indium nitride (InN) (Fm-3m), indium interstitial (In_i) / ML-HSE (remark: further charges may be stable) / transition level above valence band (+1/0) 1.02 eV